Surrogate-model predictions

surrogate r2SCAN predicts that C-site S with an adjacent C vacancy in charge state -2 in SiC (P63mc) (4H) has an activation energy for migration of 4.02 eV.
ML-estimated r²SCAN gives diffusion of interstitial vanadium in zinc blende indium phosphide (2+ charge state) a migration barrier of 1.38 eV.